Q: What does ML-r²SCAN+rVV10 give for a film of NiAl(110) on AlInAs$_{2}$(100) [zincblende (110)] (remark: this method failed a lab check)?
A: The work of separation is 1.57 J/m².

Task: estimate the ML-hybrid DFT (HSE06) result for the (10-2) face of CuScO(AsO$_{4}$) in P2$_{1}$/c (from the bulk band edges).
Answer: ionization potential 8.11 eV